formula	symmetry	system	functional	remark	result
HfIr4Sn6	P3m1	-	ML-r²SCAN	-	incompressibility 144 GPa
YNi/InP(110)	-	-	ML-r²SCAN	-	γ_int -1.76 J/m^2
Cu3GeIn3O12Sn2	P-1	-	ML-r²SCAN+rVV10	-	incompressibility 157 GPa
Br6NaTa	R-3	-	ML-r²SCAN+rVV10	-	effective hole mass 2.45 m_e
C4H4CdCl2As6	C2/c	-	ML-r²SCAN+rVV10	-	effective mass of electrons 1.27 m_e
Ca8CoRh2	C2/m	-	ML-r²SCAN	-	free-carrier plasma frequency 2.21 eV
Fr2Ga2GeS7Zr	I4/m	-	ML-HSE	-	predicted band gap E_g 2.11 eV
Bi(01-12)/1L HfS2 contact	-	-	ML-r²SCAN+rVV10	-	W_ad (unrelaxed) 0.34 J/m^2
Ba6O25Sr4V6(01-12) slab	P3	-	ML-r²SCAN	-	E_surf 0.62 J/m^2
Cd3S2Se	Cmc21	-	ML-r²SCAN+rVV10	-	incompressibility 60 GPa
As4Ga3InNi8	I-43m	-	ML-r²SCAN	-	formation energy from the elements -0.26 eV atom⁻¹
bilayer PbF4	-	-	ML-r²SCAN+rVV10	this method failed a lab check	W_sep 0.437 J/m^2
O12Sc5Ti4	I41/a	-	ML-HSE	-	predicted band gap E_g 0.99 eV
amorphous Y52Hf48 oxynitride with 58% N	-	-	ML-r²SCAN+rVV10	a learned potential made the glass	Young's modulus of elasticity 126 GPa
CaNbO4	Pnma	-	ML-r²SCAN	-	α_V/3 at 300 K 9.3 ×10⁻⁶ K⁻¹
MoNbTaW	F-43m	-	ML-r²SCAN	-	free-carrier plasma frequency 8.00 eV
Sr2Hf7Se16	R-3	Sr and Hf on each other's sites, charge: 0	ML-r²SCAN	-	antisite pair formation energy (nearby sites) 1.97 eV
Cs2PaSc2Te6	C2/m	-	ML-r²SCAN+rVV10	-	effective mass of electrons 1.49 m_e
Br6Fr2LiTl	Fm-3m	-	ML-HSE	-	predicted band gap E_g 1.60 eV
KO11PdRuSe2Tl	C2/m	-	ML-HSE	-	predicted band gap E_g 2.21 eV
LaPt2/diamond(111)	-	-	ML-r²SCAN with HSE06 band edges	this method failed a lab check	electron barrier height 4.03 eV
Ge2InTm	Fm-3m	-	ML-r²SCAN	-	resistivity ρ at 300 K 25.6 uOhm cm
amorphous Si0.47Al0.44Mg0.09O1.69	-	-	ML-r²SCAN+rVV10	a learned potential made the glass	density 2.64 g/cm3
Cd4TeSe3	P-4m2	at 300 K	ML-r²SCAN	-	κ_L (isotopically pure) 3.8 W/(m K)